Values estimated by a neural network for real and hypothetical materials (not simulated directly).

| Formula | Symmetry | Theory | Result |
|---|---|---|---|
| monoclinic Y3LaCu2 | P21/m, no. 11 | ML-r2SCAN | Drude plasma frequency 2.00 eV |
| tetragonal HfCu(001) slab | P4/nmm, no. 129 | ML-r2SCAN | WF 4.51 eV |